| compound | space group | case | functional | solution energy relative to the elemental solute [eV] |
|---|---|---|---|---|
| Ag (silver) | No. 225 | dilute Cr impurity | ML-r²SCAN | 0.70 |
| Au | Fm-3m | dilute Bi solute | ML-r²SCAN | 0.75 |
| fcc indium | - | dilute Ga impurity | ML-r²SCAN | 0.40 |
| face-centered cubic palladium | - | dilute Al impurity | ML-r²SCAN | -2.68 |